Values estimated by a neural network for real and hypothetical materials (not calculations)

triclinic Ca4Sn3NO4F9 (P-1) / ML-r²SCAN+rVV10 / average electron effective mass 0.61 m_e
triclinic Hg2WO5 (P1) / ML-DFT (r2SCAN) / average electron effective mass 0.92 m_e
trigonal Al2WO6 (P321) / ML-r²SCAN+U+rVV10 / average electron effective mass 2.06 m_e
monoclinic Be3TeAs3Se8 (P21/c) / ML-r²SCAN+rVV10 / average electron effective mass 1.15 m_e
RbBS2 (R-3c) / ML-DFT (r2SCAN) / average electron effective mass 2.9 m_e
orthorhombic Sr3Al2N4 (Pnna) / ML-DFT (r2SCAN) / average electron effective mass 0.37 m_e
Cs2NaInO3 (P21/c) / ML-DFT (r2SCAN) / average electron effective mass 0.38 m_e
schafarzikite-type ZnSb2O4 / ML-r²SCAN+rVV10 / average electron effective mass 1.13 m_e
orthorhombic Cd3Ge7TeAs14Se37 (P2221) / ML-r²SCAN+rVV10 / average electron effective mass 0.58 m_e
N3SeS4Cl5 (P4/mmm) / ML-r²SCAN+rVV10 / average electron effective mass 1.57 m_e
monoclinic Ra2UF4 (Pm) / ML-r²SCAN+U / average electron effective mass 0.44 m_e
rhombohedral Ti4V6Si2O27 (R32) / ML-r²SCAN+U+rVV10 / average electron effective mass 2.42 m_e
K2Li2NpTe4 (C2/m) / ML-r²SCAN+rVV10 / average electron effective mass 5.3 m_e
monoclinic SrBi2O4 (C2) / ML-DFT (r2SCAN) / average electron effective mass 0.95 m_e
monoclinic Si10Na8N2O4 (P21) / ML-r²SCAN+rVV10 / average electron effective mass 0.81 m_e
rhombohedral Sr3W2O9 (R-3c) / ML-DFT (r2SCAN) / average electron effective mass 4.4 m_e
orthorhombic SrGaO(BO3) (Pnma) / ML-r²SCAN+U / average electron effective mass 0.48 m_e
hexagonal K3NaMg2Sn2 (P-62c) / ML-DFT (r2SCAN) / average electron effective mass 0.216 m_e
MgCl3·6H2O (P21/c) / ML-r²SCAN+U+rVV10 / average electron effective mass 0.47 m_e
monoclinic C4H10BN3 (P21/c) / ML-r²SCAN+rVV10 / average electron effective mass 3.4 m_e
Ca4GeCl4 (C2) / ML-r²SCAN+rVV10 / average electron effective mass 0.54 m_e
triclinic C33H24Pt4 (P1) / ML-r²SCAN+rVV10 / average electron effective mass 2.59 m_e
C28Be18As4O8Zn2 (P-1) / ML-r²SCAN+rVV10 / average electron effective mass 0.66 m_e
triclinic KLiSeO3·2H2O (P1) / ML-DFT (r2SCAN) / average electron effective mass 1.69 m_e
triclinic YFeCu2AgO7 (P-1) / ML-r²SCAN+U+rVV10 / average electron effective mass 1.43 m_e
monoclinic KSbGeSe3 (P21/m) / ML-r²SCAN+rVV10 / average electron effective mass 0.32 m_e
monoclinic InKScBr6 (C2) / ML-r²SCAN+rVV10 / average electron effective mass 10.5 m_e
monoclinic Ac2MnSnO6 (C2/m) / ML-r²SCAN+U / average electron effective mass 0.42 m_e
monoclinic BaYF5 (C2/c) / ML-DFT (r2SCAN) / average electron effective mass 1.62 m_e
orthorhombic Mg4TeS3 (Pmn21) / ML-DFT (r2SCAN) / average electron effective mass 0.257 m_e
triclinic MgGa2Fe2HgO10 (P-1) / ML-r²SCAN+U / average electron effective mass 3.5 m_e
orthorhombic Ba2NiO4 (Pna21) / ML-r²SCAN+U / average electron effective mass 15.7 m_e